Surrogate-model predictions (not calculations).

formula	space group	system	method	surface energy per unit area [J/m2]
Ti4Zr3GeO16	I-4m2	(101) surface	ML-r²SCAN	1.14
monoclinic Li2Pd3Pt(001) slab	C2/m	-	ML-r²SCAN	1.33